# Approximate values from a learned model for possibly hypothetical materials (not simulated directly)

* C19H15OV (P63/m): ML-r²SCAN+rVV10 DOS effective mass m*_DOS (holes) 15.0 m_e
* Ba2LiAmS6 (P-1): ML-r2SCAN DOS effective mass m*_DOS (holes) 3.15 m_e
* KAl(SeO4)2 (P21/m): ML-r2SCAN DOS effective mass m*_DOS (holes) 5.9 m_e
* C2H2ScF3IN (P21/c): ML-r²SCAN+rVV10 DOS effective mass m*_DOS (holes) 5.5 m_e
* LuPoCl (Pmmn): ML-r²SCAN+rVV10 DOS effective mass m*_DOS (holes) 0.72 m_e
* B7H3Cl2N (P2/m): ML-r²SCAN+rVV10 DOS effective mass m*_DOS (holes) 7.0 m_e
* Mg4O(SO3)3 (Amm2): ML-r2SCAN DOS effective mass m*_DOS (holes) 6.3 m_e
* Ba3P2S8 (P21/c): ML-r²SCAN+rVV10 DOS effective mass m*_DOS (holes) 2.13 m_e
* Li3CoFeS4 (P1): ML-r2SCAN DOS effective mass m*_DOS (holes) 5.4 m_e
* Mo2W2SeS4N3 (P-1): ML-r²SCAN+rVV10 DOS effective mass m*_DOS (holes) 1.28 m_e
* RbMn2O4 (Pmmn): ML-r²SCAN+U DOS effective mass m*_DOS (holes) 6.5 m_e
* BaGdO3 (C2221): ML-r²SCAN+U DOS effective mass m*_DOS (holes) 3.17 m_e